Values estimated by a neural network for materials that may not exist (not simulated directly):

amorphous Fe63Ti37 oxide / ML-r²SCAN+rVV10 (remark: a learned potential made the glass) / Young's modulus: 109 GPa
(01-1)-oriented triclinic Ba2UO2(TaO4)2 surface (No. 2), from the bulk band edges / ML-DFT (r2SCAN) / ionization potential (IP): 6.8 eV
(0001)-oriented hexagonal Ir2CS surface (No. 194) / ML-BEEF-vdW, on RPBE's structures / ΔE_ads of H* (DFT, BEEF-vdW): -0.5 eV
Nb4Cu3 (R-3), (3-2-12) surface / ML-DFT (r2SCAN) / ΔE_ads(OH) at the r²SCAN level: -2.0 eV